Estimated by a model fitted to DFT

| compound | method | remark | work of separation per unit area [J/m2] |
|---|---|---|---|
| hcp Os(10-11)/hexagonal Co(0001) junction | ML-estimated r2SCAN+rVV10 | - | 5.45 |
| rhombohedral RbTmS2(10-11)/rhombohedral Sr2NBr(10-11) junction | ML-estimated r2SCAN+rVV10 | - | 0.82 |
| trigonal La2O2S(0001)/trigonal Ge2Sb2Te5(0001) junction | ML-estimated r2SCAN+rVV10 | - | 0.44 |
| post-perovskite CaPtO3(011)/tetragonal KN3(001) junction | ML-estimated r2SCAN+rVV10 | - | 1.09 |
| trigonal ZrS2(0001)/rhombohedral Ga2O3(0001) junction | ML-estimated r2SCAN+rVV10 | - | 0.36 |
| P6222 TaGe2(10-10) on Pm-3m TmAu(110) | ML-estimated r2SCAN+rVV10 | - | 2.83 |
| CsCl-type TmTl(100)/hexagonal ScB2(0001) junction | ML-estimated r2SCAN+rVV10 | - | 4.11 |
| orthorhombic Zn2SnO4(100) [spinel (110)]/cubic ScNiBi(110) junction | ML-estimated r2SCAN+rVV10 | - | 2.16 |
| rock-salt TbN(100)/hexagonal CaIn2P2(0001) junction | ML-estimated r2SCAN+rVV10 | - | 1.11 |
| tetragonal LuVO4(100)/hexagonal CdS(10-10) junction | ML-estimated r2SCAN+rVV10 | - | 0.4 |
| hexagonal Zr(0001)/rutile RuO2(100) junction | ML-estimated r2SCAN+rVV10 | - | 6.49 |
| β′-TaRu(111)/zircon-type HfSiO4(110) junction | ML-estimated r2SCAN+rVV10 | this method failed a lab check: work of separation | 1.54 |
| cubic PmPo(100)/rock-salt NaH(100) junction | ML-estimated r2SCAN+rVV10 | this method failed a lab check: work of separation | 0.55 |
| cubic PbTiO3(110)/tetragonal BaTiO3(110) junction | ML-estimated r2SCAN+rVV10 | - | 2.88 |
| bcc V(110)/tetragonal AgGaSe2(103) junction | ML-estimated r2SCAN+rVV10 | this method failed a lab check: work of separation | 2.88 |
| rhombohedral LaCuO3(01-12)/orthorhombic BaTiO3(100) junction | ML-estimated r2SCAN+rVV10 | this method failed a lab check: work of separation | 3.2 |
| Pm-3m LaZn(110) on P42/mnm ZnF2(100) | ML-estimated r2SCAN+rVV10 | this method failed a lab check: work of separation | 2.45 |
| Fm-3m YB12(110) on P63mc MgTe(11-20) | ML-estimated r2SCAN+rVV10 | this method failed a lab check: work of separation | 1.25 |
| hexagonal K3P(10-10)/hexagonal CuAlO2(11-20) junction | ML-estimated r2SCAN+rVV10 | - | 0.78 |
| cubic ThN(100)/cubic Fe4N(110) junction | ML-estimated r2SCAN+rVV10 | - | 3.24 |
| cubic LaPd3(111)/rhombohedral Ti8C5(01-15) junction | ML-estimated r2SCAN+rVV10 | - | 3.18 |
| CsCl-type NdCd(111)/β-Ta2N(0001) junction | ML-estimated r2SCAN+rVV10 | - | 3.53 |
| orthorhombic CuTe(001)/α-BiNbO4(110) junction | ML-estimated r2SCAN+rVV10 | this method failed a lab check: work of separation | 0.28 |
| monoclinic Gd3BiO3(100)/orthorhombic InS(100) junction | ML-estimated r2SCAN+rVV10 | - | 1.25 |